# A fitted model's guesses for known or invented materials

formula  space group  method  valence-band hole effective mass [m0]
NiNb2N4  P2/c  ML-r²SCAN  1.1
CaInO2(O2)  Cm  ML-r²SCAN  5
Bi3AlSi6O18  P3  ML-r²SCAN  2.5
C9H24Cl2N2O  P-1  ML-r2SCAN+rVV10  14
Sr2TiO(SO3)2ClIn  P21  ML-r²SCAN  4
FeGa2NpO8  C2/m  ML-r²SCAN  2.3
In2AgF4  P2_1/c  ML-r²SCAN  1.3
Sc2(Mo2O4)(HCrO3)2·4H2O  P-1  ML-r²SCAN  16
CaAgF6  R-3  ML-r²SCAN  9
InCr3Te3  P6_3/m  ML-r²SCAN  2.6
Sr2O3  R-3  ML-r²SCAN  5
RbSrBiO3  P2_13  ML-r²SCAN  9
Na2RaCoV2O8  P-3  ML-r2SCAN+U+rVV10  5
LiPdF3  P-1  ML-r²SCAN  6
LiLa3SiS7  P63  ML-r²SCAN  1.6
SrC2O4·H2O  P-1  ML-r²SCAN  7